To the reader: each result here is what a machine-learned model estimates the named functional would give, not a calculation or measurement. Some random noise has been added.

The predicted binding energy (positive if they attract) (between neutral defects) for the Sc–Hf complex (Sc_Ga–Hf_i) in beta-gallium(III) oxide, using ML-predicted HSE, is 0.54 eV.
For the F–As complex (F_i–As_O) in hexagonal La2O3 (P-3m1), the pair binding energy for neutral defects (energy cost of separating the pair) expected from ML-predicted HSE is -0.3 eV.
ML-predicted HSE predicts the complex binding energy (energy cost of separating the pair) for neutral defects for a nearest-neighbor Pd_i–Sr_In pair in InP to be 1.35 eV.
Modelling a barium atom occupying a silicon lattice site complexed with a bismuth atom occupying an oxygen lattice site in zircon-type ZrSiO4 with ML-predicted HSE, one finds that the binding energy E_b for neutral pair from neutral constituents (isolated defects minus complex) is 5.19 eV.
Applied to the Hf–Ag complex (Hfᵢ–Ag_B) in cubic boron arsenide, ML-predicted HSE gives the pairing energy for neutral defects (energy released on pairing) as 2.3 eV.
The entry for a pair of adjacent defects in single-layer MoS2 comprising an extra Na atom on the monolayer and a single Mo adatom records the ML-predicted HSE pair binding energy (neutral charge states, negative if unbound) as 1.64 eV.
The entry for a C$_{Ga}$-O$_{i}$ pair in beta-gallia records the ML-predicted HSE pair binding energy (neutral defects, energy released on pairing) as 2.0 eV.
According to ML-predicted HSE, the neutral-state binding energy for Na occupying one W site and substitutional Fe on the W site side by side in single-layer WS2 equals about 0.8 eV.
The binding energy E_b (positive means attraction) for neutral defects that ML-predicted HSE assigns to a pair made of carbon in an interstitial position and a bromine dopant on an oxygen site (C_i–Br_O) in cuprite (Cu2O) is about 0.78 eV.
In this work, the complex binding energy (neutral pair from neutral constituents, isolated defects minus complex) for Bi on W's site next to interstitial N in 2H-WSe2 (P63/mmc) at the ML-predicted HSE level is about 0.5 eV.
For Cuᵢ-Se_Te in zinc-blende ZnTe, we find the ML-predicted HSE complex binding energy for neutral defects (positive if bound) to be about 0.6 eV.
With exchange and correlation described by ML-predicted HSE, the binding energy Eb (positive = bound) for neutral pair from neutral constituents for Te replacing O complexed with Cu in an interstitial position in cubic Y2O3 is 0.9 eV.
The entry for the complex formed by a titanium interstitial and a fluorine interstitial in zinc-blende GaP records the ML-predicted HSE binding energy (positive if they attract) (between neutral defects) as 2.48 eV.
For the binding energy (positive if they attract) (between neutral defects) of the H_Te–Coᵢ center in cubic zinc telluride, ML-predicted HSE yields 2.1 eV.
With exchange and correlation described by ML-predicted HSE, the binding energy (positive if they attract) (between neutral defects) for Fe on B's site next to interstitial Ag in h-BN (P63/mmc) is about 2.3 eV.
For the H–Zn complex (H_O–Znᵢ) in wurtzite beryllia (P6₃mc), ML-predicted HSE gives the Eb (energy cost of separating the pair) for neutral pair from neutral constituents as about 3.5 eV.
